# Learned estimates of DFT results for possibly hypothetical materials (not calculations)

RbNaMoO4 (P-3c1) / ML-DFT-r2SCAN / ionic permittivity 3.5
LiPbZrVO$_{6}$ (R3) / ML-DFT-r2SCAN / ionic permittivity 55